Machine-learning estimates, not calculations

monoclinic hafnium oxide (#14), Li_i–Ta_Hf center by ML-HSE → binding energy Eb (positive = bound) for Ta_Hf⁻¹ + Li_i⁰ → (Ta_Hf-Li_i)⁻¹ 0.42 eV
beta-gallium oxide, Y_Ga–C_O center by ML-predicted HSE → binding energy Eb (positive = bound) for C_O⁻² + Y_Ga⁰ → (C_O-Y_Ga)⁻² -0.6 eV
bixbyite indium oxide, S_O–In_O center by ML-HSE → binding energy Eb (positive = bound) for In_O⁻¹ + S_O⁰ → (In_O-S_O)⁻¹ 0.9 eV
anatase (titanium dioxide), K_i–Ba_Ti center by ML-predicted HSE → binding energy Eb (positive = bound) for Ba_Ti⁰ + K_i⁺¹ → (Ba_Ti-K_i)⁺¹ 0.19 eV